At the ML-r2SCAN+rVV10 level, the (3-11) surface of Li8Pb8Se3S9 (P-1) shows an ionisation energy of 4.77 eV.

At the ML-r2SCAN level, the (111) surface plane of monoclinic K$_2$W$_2$O$_7$ (potassium ditungstate) (C2/c) shows an ionisation energy of 6.89 eV.

At the ML-r2SCAN level, the (001) surface plane of monoclinic SrNb$_2$O$_6$ (strontium metaniobate) (C2/c) shows an ionisation energy of 6.82 eV.

According to ML-r2SCAN+rVV10, the (2-13) surface of RbTeS3 (P-1) has an ionisation energy of 4.84 eV.

At the ML-r2SCAN level, the (10-10) surface of Ac3MoO6Cl3 (P63/m) shows an ionisation energy of 6.58 eV.

At the ML-r2SCAN level, the (101) surface of SrBr2 (Pnma) shows an ionisation energy of 7.14 eV.

According to ML-r2SCAN+rVV10, the (110) surface plane of tetragonal SiS$_2$ (silicon disulfide) (I$\bar{4}$2d) has an ionisation energy of 6.86 eV.

At the ML-r2SCAN level, the (110) surface plane of monoclinic LaSiO$_3$ (P2$_1$/c) shows an ionisation energy of 5.20 eV.

According to ML-r2SCAN, the (211) surface plane of orthorhombic RbGaSeOF$_6$ (Ima2) has an ionisation energy of 7.55 eV.

According to ML-r2SCAN+rVV10, the (110) surface plane of orthorhombic GeS$_2$ (germanium(IV) sulfide) (Ibam) has an ionisation energy of 6.59 eV.

At the ML-r2SCAN level, the (101) surface plane of tetragonal bismuth aluminum oxide BiAlO$_3$ (I4/m) shows an ionisation energy of 5.68 eV.

At the ML-r2SCAN+D4 level, the (0001) surface plane of rhombohedral LaSb$_3$Te$_6$ (R$\bar{3}$m) shows an ionisation energy of 5.57 eV.

At the ML-r2SCAN+rVV10 level, the (100) surface plane of monoclinic scandium indium titanium telluride ScIn$_3$Ti$_2$Te$_{10}$ (C2/m) shows an ionisation energy of 5.21 eV.

According to ML-r2SCAN, the ($\bar{1}$31) surface plane of triclinic Sb$_8$Se$_{11}$ (P$\bar{1}$) has an ionisation energy of 5.37 eV.

According to ML-r2SCAN+rVV10, the (010) surface plane of triclinic KLiB$_2$S$_3$ (P1) has an ionisation energy of 4.87 eV.

According to ML-r2SCAN+U, the (10$\bar{1}$0) surface plane of hexagonal TeO$_3$ (tellurium trioxide) (P6) has an ionisation energy of 8.37 eV.